A fitted model's guesses for materials that may not exist

ML-r²SCAN gives SiO2/HfO2 (amorphous, oxide dipole layer with Ta/La = 75/25) (remark: a learned potential made the glass; this method failed a lab check; the HfO2 is largely crystalline) a ΔVt of -0.26 V.